Approximate values from a learned model for possibly hypothetical materials (not calculations).

formula & space group & case & functional & remark & result \\
\hline
film of I4/mcm silver tetrafluoroaurate (100) on I4$_{1}$/amd lutetium phosphate (100) & - & - & ML-r2SCAN+rVV10 with HSE06 band edges & - & VBO (AgAuF$_{4}$ relative to LuPO$_{4}$) 0.53 eV \\
PbS & P21/m & (10-1) surface & ML-r²SCAN & - & IP 4.64 eV \\
gallium nitride–a-In$_{0.7}$Sn$_{0.3}$O$_{1.65}$ interface & - & - & ML-r2SCAN with hybrid band edges & a learned potential made the glass; this method failed a lab check & CBO (In$_{0.7}$Sn$_{0.3}$O$_{1.65}$ relative to GaN) -1.46 eV \\
Ba$_{2}$GdSbO$_{6}$ & R$\bar{3}$, #148 & at 300 kelvin & ML-r²SCAN & - & κ$_{lat}$ without phonon-isotope scattering 1.62 W m-1 K-1 \\